Calculated results with some random noise added

Crystal, Space group, Case, Functional, Result
monoclinic HfO2, -, F-for-O substitution adjacent to a Lu-for-Hf substitution, approximate HSE06 hybrid DFT, "E_bind (E_F at midgap, isolated defects minus complex) 0.59 eV"
4H-SiC, P63mc, antisite Si on the C sublattice adjacent to antisite Si on the C sublattice, approximate HSE06 hybrid DFT, "E_bind (Si_C^{0} + Si_C^{+} -> (Si_C–Si_C)^{+}, isolated defects minus complex) 0.6 eV"